Surrogate-model predictions

formula	symmetry	case	functional	result
aluminum nitride (AlN)	-	Mg_Al–Fe_Al center	ML-HSE06 hybrid DFT	binding energy (positive if they attract) (Fe_Al(+1) + Mg_Al(0) → Fe_Al–Mg_Al(+1)) 0.25 eV
sinoite (disilicon dinitride oxide)	-	Cuᵢ–Zn_Si center	ML-HSE06 hybrid DFT	binding energy (positive if they attract) (Zn_Si(-2) + Cu_i(-1) → Zn_Si–Cu_i(-3)) -0.45 eV
rutile TiO2	P42/mnm	As on O's site next to Si on Ti's site	ML-predicted HSE06 hybrid DFT	binding energy (positive if they attract) (As_O(-1) + Si_Ti(0) → As_O–Si_Ti(-1)) 0.37 eV
gallium arsenide (GaAs)	-	Asᵢ–Cd_Ga center	ML-estimated HSE06 hybrid DFT	binding energy (positive if they attract) (Fermi level at the valence band's top) 0.88 eV
cadmium telluride (CdTe)	-	F_Te–Br_Te center	ML-HSE06 hybrid DFT	binding energy (positive if they attract) (Br_Te(+1) + F_Te(+1) → Br_Te–F_Te(+2)) 0.02 eV
diamond-cubic Ge	Fd-3m	H on Ge's site next to interstitial Li	ML-estimated HSE06 hybrid DFT	binding energy (positive if they attract) (between neutral defects) 1.77 eV
quartz (silica)	#154	Fᵢ–Cuᵢ center	ML-predicted HSE06 hybrid DFT	binding energy (positive if they attract) (Cu_i(+1) + F_i(-1) → Cu_i–F_i(0)) 1.45 eV
silicon (Si)	-	Zn_Si–Sc_Si center	ML-estimated HSE06 hybrid DFT	binding energy (positive if they attract) (Sc_Si(-1) + Zn_Si(0) → Sc_Si–Zn_Si(-1)) 1.38 eV